Estimated by a model fitted to DFT

We ran ML-r2SCAN+rVV10 on Imma BaAg2(112) on R32 Ni3S2(10-11) and found that its work of separation is 1.47 J/m².
We ran ML-r2SCAN+rVV10 on P63/mmc Ti3AlC2(0001) on Fm-3m SrF2(111) (remark: this method failed a lab check: work of separation) and found that its work of separation is 0.89 J/m².
When Al(100) (Fm$\bar{3}$m) deposited on SnSe(111) (Cmcm) is calculated with ML-r2SCAN+rVV10 (remark: this method failed a lab check: work of separation), the work of separation is 0.88 J/m².
We ran ML-r2SCAN+rVV10 on TaB(010) (Cmcm) deposited on AlP(110) (F$\bar{4}$3m) (remark: this method failed a lab check: work of separation) and found that its work of separation is 3.19 J/m².
We ran ML-r2SCAN+rVV10 on YPt$_{2}$(111) (Fd$\bar{3}$m) deposited on TmTl(111) (Pm$\bar{3}$m) and found that its work of separation is 3.43 J/m².
We ran ML-r2SCAN+rVV10 on Ti$_{3}$AlC$_{2}$(0001) (P6$_{3}$/mmc) deposited on NbP(103) (I4$_{1}$md) and found that its work of separation is 4.24 J/m².
When SrF$_{2}$(110) covered by In(101) is calculated with ML-r2SCAN+rVV10 (remark: this method failed a lab check: a work of adhesion's change between two substrates), the work of separation is 0.34 J/m².
When P-3m1 Ta2C(0001) on R3c BiAlO3(11-20) is calculated with ML-r2SCAN+rVV10 (remark: this method failed a lab check: work of separation), the work of separation is 3.81 J/m².
When P42/mnm RuO2(110) on Fd-3m C(100) is calculated with ML-r2SCAN+rVV10 (remark: this method failed a lab check: work of separation), the work of separation is 3.33 J/m².
When InS(100) (Pnnm) deposited on CsF(100) (Fm$\bar{3}$m) is calculated with ML-r2SCAN+rVV10, the work of separation is 0.15 J/m².
When TiIr$_{3}$(110) (Pm$\bar{3}$m) deposited on Ca$_{4}$P$_{2}$O(001) (I4/mmm) is calculated with ML-r2SCAN+rVV10 (remark: this method failed a lab check: work of separation), the work of separation is 2.32 J/m².
We ran ML-r2SCAN+rVV10 on VB(111) (Cmcm) deposited on Co(0001) (P6$_{3}$/mmc) and found that its work of separation is 4.95 J/m².
We ran ML-r2SCAN+rVV10 on NbGe$_{2}$(0001) (P6$_{2}$22) deposited on SeO$_{2}$(100) (P4$_{2}$/mbc) (remark: this method failed a lab check: work of separation) and found that its work of separation is 1.21 J/m².
We ran ML-r2SCAN+rVV10 on Ta$_{2}$C(01$\bar{1}$2) covered by Cu(001) (remark: this method has passed no lab check, and failed one on pairs that react) and found that its work of separation is 3.5 J/m².
We ran ML-r2SCAN+rVV10 on Al(110) (Fm$\bar{3}$m) deposited on AgInO$_{2}$(01$\bar{1}$2) (R$\bar{3}$m) (remark: this method failed a lab check: work of separation) and found that its work of separation is 1.88 J/m².
We ran ML-r2SCAN+rVV10 on LaLuO$_{3}$(100) (Pnma) deposited on Na$_{2}$S(110) (Fm$\bar{3}$m) and found that its work of separation is 0.89 J/m².
When HgIn(01$\bar{1}$2) (R$\bar{3}$m) deposited on Ba$_{2}$ZrO$_{4}$(001) (I4/mmm) is calculated with ML-r2SCAN+rVV10 (remark: this method failed a lab check: work of separation), the work of separation is 0.76 J/m².
We ran ML-r2SCAN+rVV10 on V$_{3}$S(101) (I$\bar{4}$2m) deposited on Cu$_{3}$Au(111) (Pm$\bar{3}$m) and found that its work of separation is 2.84 J/m².
When I4/mmm In(101) on R-3m Pt2Te3(0001) is calculated with ML-r2SCAN+rVV10, the work of separation is 0.57 J/m².
We ran ML-r2SCAN+rVV10 on ZrTe$_{3}$(10$\bar{1}$) (P2$_{1}$/m) deposited on NiS(02$\bar{2}$1) (R3m) and found that its work of separation is 0.65 J/m².
When TaSi$_{2}$(10$\bar{1}$0) (P6$_{4}$22) deposited on YIr$_{2}$(111) (Fd$\bar{3}$m) is calculated with ML-r2SCAN+rVV10, the work of separation is 4.56 J/m².
When MgAg(111) (Pm$\bar{3}$m) deposited on NbC(100) (Fm$\bar{3}$m) is calculated with ML-r2SCAN+rVV10, the work of separation is 1.67 J/m².
We ran ML-r2SCAN+rVV10 on TaRu(101) (P4/mmm) deposited on Ga$_{2}$O$_{3}$(100) (C2/m) (remark: this method failed a lab check: work of separation) and found that its work of separation is 2.01 J/m².
We ran ML-r2SCAN+rVV10 on CuInO$_{2}$(11$\bar{2}$0) (R$\bar{3}$m) deposited on CaSO$_{4}$(001) (Cmcm) and found that its work of separation is 0.48 J/m².